Surrogate-model predictions

SiC [P63mc], -4 state of C-site Mg with an adjacent C vacancy, 4H
functional: surrogate r2SCAN
activation energy for migration: 4.31 eV

HfO2, interstitial W atoms [+1], monoclinic
functional: ML-estimated r2SCAN
migration energy: 2.97 eV

cubic BAs [F-43m], O on As's site next to interstitial Cu
functional: ML-estimated HSE06
binding energy (positive if they attract) (O_As(-1) + Cu_i(+1) → O_As–Cu_i(0)): 1.67 eV

AlN [P63mc], I_N + V_N complex [-1], wurtzite
functional: ML-estimated r2SCAN
long-range migration barrier: 4.93 eV

β-Si3N4, Ag on Si's site next to Ta on Si's site
functional: ML-HSE06
neutral binding energy: 3.97 eV

wurtzite ZnO [P63mc], chromium atom at an interstitial site beside substitutional magnesium on the zinc sublattice
functional: ML-HSE06
remark: shallow levels aren't counted
+1/0 level, VBM-referenced: 2.42 eV

InGaZnO4 [P2/m], complex of a Ti_In substitution and the O vacancy, an ordered alloy
functional: ML-predicted HSE06
pair binding energy for a Fermi level at the valence band's top: -0.42 eV

Y2O3 [Ia-3], vacancy-mediated Li diffusion, bixbyite, on Y's site, paired with a vacancy of Y, charge -5
functional: ML-predicted r2SCAN
long-range migration barrier: 1.78 eV

rutile SnO2 [P42/mnm], indium substituting for tin paired with yttrium replacing a tin atom
functional: ML-HSE06
remark: shallow levels aren't counted
+1/0 level below the conduction band minimum: 2.51 eV

alpha-quartz SiO2 [P3221], one As atom in place of a host O atom with C at a site normally held by Si as its nearest neighbour
functional: ML-estimated HSE06
binding energy (positive if they attract) (As_O(+1) + C_Si(0) → As_O–C_Si(+1)): 3 eV

HfZrO4 [Pc], Br_O-O_i pair, an ordered alloy
functional: surrogate HSE06
binding energy (positive if they attract) (between neutral defects): 2.89 eV

α-Al2O3, Cu_Al–V_Al complex carrying total charge -4
functional: ML-estimated HSE06
long-range migration barrier: 2.25 eV

bixbyite In2O3, P on In's site next to a vacancy of In
functional: ML-estimated HSE06
remark: shallow levels aren't counted
thermodynamic charge transition level (+3/+2) from the valence band: 0.33 eV

h-BN, fluorine atom at an interstitial site beside magnesium in place of one boron atom
functional: ML-HSE06
remark: shallow levels aren't counted
transition level above valence band (0/-1): 2.03 eV

3C-GaP, C on P's site next to Se on P's site
functional: ML-estimated HSE06
Fermi-level-dependent binding energy at the conduction band's bottom: 0.39 eV

wurtzite GaN, nearest-neighbor pair of a Ti_Ga substitution and C replacing a Ga atom
functional: ML-HSE06
remark: shallow levels aren't counted
transition level above valence band (+1/0): 2.99 eV